Approximate values from a learned model for possibly hypothetical materials (not calculations).

Q: What does ML-r²SCAN+rVV10 give for the SnBi<sub>2</sub>Se<sub>4</sub> bilayer (remark: this method failed a lab check)?
A: The work of separation is 0.297 J m-2.

Q: What does ML-r²SCAN+rVV10 give for bilayer Bi2S2Se (remark: this method failed a lab check)?
A: The work of separation is 0.280 J m-2.

Q: What does ML-r²SCAN+rVV10 give for bilayer CrCu2S4 (remark: this method failed a lab check)?
A: The work of separation is 0.321 J m-2.

Q: What does ML-r²SCAN+rVV10 give for the NiC<sub>4</sub>N<sub>2</sub>H<sub>8</sub>O<sub>4</sub> bilayer (remark: this method failed a lab check)?
A: The work of separation is 0.549 J m-2.

Q: What does ML-r²SCAN+rVV10 give for bilayer SbRuS4 (remark: this method failed a lab check)?
A: The work of separation is 0.358 J m-2.

Q: What does ML-r²SCAN+rVV10 give for bilayer PbSe2 (remark: this method failed a lab check)?
A: The work of separation is 0.336 J m-2.

Q: What does ML-r²SCAN+rVV10 give for the Nb<sub>3</sub>TeI<sub>7</sub> bilayer (remark: this method failed a lab check)?
A: The work of separation is 0.259 J m-2.

Task: estimate the ML-r²SCAN+rVV10 result for the PdPTe<sub>3</sub> bilayer (remark: this method failed a lab check).
Answer: work of separation 0.364 J m-2

Q: What does ML-r²SCAN+rVV10 give for the InSiS<sub>3</sub> bilayer (remark: this method failed a lab check)?
A: The work of separation is 0.242 J m-2.

Task: estimate the ML-r²SCAN+rVV10 result for the Cu<sub>3</sub>Se<sub>2</sub>O<sub>6</sub>Br<sub>2</sub> bilayer (remark: this method failed a lab check).
Answer: work of separation 0.257 J m-2

Q: What does ML-r²SCAN+rVV10 give for the Mn<sub>3</sub>Te<sub>4</sub> bilayer (remark: this method failed a lab check)?
A: The work of separation is 0.505 J m-2.

Q: What does ML-r²SCAN+rVV10 give for the LiC<sub>2</sub>N<sub>2</sub>H<sub>2</sub>S<sub>2</sub>Cl bilayer (remark: this method failed a lab check)?
A: The work of separation is 0.290 J m-2.

Task: estimate the ML-r²SCAN+rVV10 result for bilayer Pb3As2Te6 (remark: this method failed a lab check).
Answer: work of separation 0.349 J m-2

Task: estimate the ML-r²SCAN+rVV10 result for the LiAuI<sub>4</sub> bilayer (remark: this method failed a lab check).
Answer: work of separation 0.247 J m-2

Task: estimate the ML-r²SCAN+rVV10 result for bilayer AgTaP2Se6 (remark: this method failed a lab check).
Answer: work of separation 0.274 J m-2

Q: What does ML-r²SCAN+rVV10 give for the FeNiSe<sub>4</sub> bilayer (remark: this method failed a lab check)?
A: The work of separation is 0.507 J m-2.

Task: estimate the ML-r²SCAN+rVV10 result for the Sr(OH)<sub>2</sub> bilayer (remark: this method failed a lab check).
Answer: work of separation 0.477 J m-2

Q: What does ML-r²SCAN+rVV10 give for the HgCdPBr bilayer (remark: this method failed a lab check)?
A: The work of separation is 0.361 J m-2.

Q: What does ML-r²SCAN+rVV10 give for the LaGeI bilayer (remark: this method failed a lab check)?
A: The work of separation is 0.230 J m-2.

Task: estimate the ML-r²SCAN+rVV10 result for a bilayer of MgPI3 (remark: this method failed a lab check).
Answer: work of separation 0.190 J m-2

Task: estimate the ML-r²SCAN+rVV10 result for the Hf<sub>2</sub>Te<sub>6</sub>I bilayer (remark: this method failed a lab check).
Answer: work of separation 0.325 J m-2

Q: What does ML-r²SCAN+rVV10 give for the TaMn<sub>2</sub>Te<sub>3</sub> bilayer (remark: this method failed a lab check)?
A: The work of separation is 0.333 J m-2.

Q: What does ML-r²SCAN+rVV10 give for the MoCu<sub>2</sub>Se<sub>4</sub> bilayer (remark: this method failed a lab check)?
A: The work of separation is 0.316 J m-2.

Q: What does ML-r²SCAN+rVV10 give for the Sr<sub>2</sub>CuO<sub>2</sub>Br<sub>2</sub> bilayer (remark: this method failed a lab check)?
A: The work of separation is 0.297 J m-2.

Q: What does ML-r²SCAN+rVV10 give for bilayer CaSO3 (remark: this method failed a lab check)?
A: The work of separation is 0.302 J m-2.

Q: What does ML-r²SCAN+rVV10 give for the RhTeCl bilayer (remark: this method failed a lab check)?
A: The work of separation is 0.290 J m-2.

Q: What does ML-r²SCAN+rVV10 give for bilayer MnCl2 (remark: this method failed a lab check)?
A: The work of separation is 0.188 J m-2.

Task: estimate the ML-r²SCAN+rVV10 result for the NbTe<sub>4</sub>Br bilayer (remark: this method failed a lab check).
Answer: work of separation 0.293 J m-2

Task: estimate the ML-r²SCAN+rVV10 result for the MnBi<sub>2</sub>Se<sub>4</sub> bilayer (remark: this method failed a lab check).
Answer: work of separation 0.296 J m-2

Task: estimate the ML-r²SCAN+rVV10 result for bilayer Ta2AgS4 (remark: this method failed a lab check).
Answer: work of separation 0.404 J m-2

Q: What does ML-r²SCAN+rVV10 give for the CrOCl bilayer (remark: this method failed a lab check)?
A: The work of separation is 0.238 J m-2.

Q: What does ML-r²SCAN+rVV10 give for the Ni<sub>2</sub>TlS<sub>3</sub> bilayer (remark: this method failed a lab check)?
A: The work of separation is 0.424 J m-2.